Estimates, from a fitted model

ML-estimated formation energy [eV/atom]:
CrPb₂S₅ (space group C2/m) is -0.52
HfTi₁.₂Zn₁.₈ is -0.26
BrF₂O₂Tl is -0.88
AgFV is -1.33
RuSn (space group P2₁3) is -0.21
CuCa0.9Cr0.1O2 is -2.00
Ga₂V is -0.21
K₃N₃W is -0.54
Sm₀.₀₈Co₀.₉₂S₀.₈₉ is -0.65
SiC₀.₉₉₅O₀.₀₀₅ is -0.37
Cu₃Pt₂₃Zr is -0.16
La₄Li₃Na₃Se₆Te₃ is -1.72
Mn₂S₅Zn is -0.77
NaSe₄Tc is -0.55
Li₂MnSi is -0.25
LuSr is 0.00
Co₂HoIn is -0.35
Cs₂FeGdGe₂O₈ is -2.31
SbZr (space group P6₃/mmc) is -0.90
FeNaSe₆Te₂ is -0.30
Ga₂Na₃ (space group P4₂/mnm) is -0.12
Fe1.9Sn0.1O3 is -1.71
Ca3Zn is -0.13
NbSe₁.₆₂S₀.₃₈ is -1.02
bismuth monosulfide (BiS) is -0.30
Ag₃CeI₆ is -0.88
Cd6Sb2TeSe10 is -0.49